ML-r²SCAN+rVV10 with HSE06 band edges gives LaCuO₂(01-12) on top of tetragonal zirconia(001) a valence offset (film less substrate) of 2.0 eV.
ML-r²SCAN+rVV10 with HSE06 band edges gives argon(111) on top of Mg₂PN₃(100) a valence offset (film less substrate) of -6.6 eV.
ML-r²SCAN+rVV10 with HSE06 band edges predicts that zinc gallate (100) on top of barium antimonate (11-20) has a valence offset (film less substrate) of 0.4 eV.
ML-r²SCAN+rVV10 with HSE06 band edges gives indium monosulfide (100) on top of germanium monosulfide (001), coincidence cell 3 a valence offset (film less substrate) of -1.6 eV.
ML-r²SCAN+rVV10 with HSE06 band edges predicts that BaAgSb(0001) on top of trigonal silica(10-10) has a valence offset (film less substrate) of 5.4 eV.
ML-r²SCAN+rVV10 with HSE06 band edges gives strontium pyrotantalate (010) on top of magnesium silicon arsenide (001), coincidence cell 2 a valence offset (film less substrate) of -3.3 eV.
ML-r²SCAN+rVV10 with HSE06 band edges predicts that barium oxide (100) on top of gallium(II) sulfide (0001) has a valence offset (film less substrate) of 1.3 eV.
ML-r²SCAN+rVV10 with HSE06 band edges predicts that I-42m Zr3GeO8(101) on Cmc21 Zn2PN3(100) has a valence offset (film less substrate) of -1.7 eV.
ML-r²SCAN+rVV10 with HSE06 band edges gives beryllium sulfide (110) on top of barium hydride (100) a valence offset (film less substrate) of -0.1 eV.
ML-r²SCAN+rVV10 with HSE06 band edges predicts that thorium oxysulfide (001) on top of Ba₄As₂O(001) has a valence offset (film less substrate) of -1.9 eV.
ML-r²SCAN+rVV10 with HSE06 band edges gives Pc Ag2ZnSiS4(010) on Fd-3m ZnAl2O4(100) a valence offset (film less substrate) of 2.3 eV.
ML-r²SCAN+rVV10 with HSE06 band edges gives K₂Pt(110) on top of tin dioxide (110), coincidence cell 4 a valence offset (film less substrate) of 2.3 eV.
ML-r²SCAN+rVV10 with HSE06 band edges predicts that germanium(110) on top of monoclinic gallium oxide (100), coincidence cell 2 has a valence offset (film less substrate) of 3.5 eV.
ML-r²SCAN+rVV10 with HSE06 band edges gives praseodymium scandate (101) on top of cadmium cyanamide (11-20) (remark: 4f levels left out) a valence offset (film less substrate) of -1.0 eV.
ML-r²SCAN+rVV10 with HSE06 band edges predicts that Fm-3m CsF(100) on P42/mnm ZnSb2O6(100) has a valence offset (film less substrate) of 1.6 eV.
ML-r²SCAN+rVV10 with HSE06 band edges gives rubidium iodate (11-20) on top of hexagonal silicon nitride (10-10) a valence offset (film less substrate) of -0.9 eV.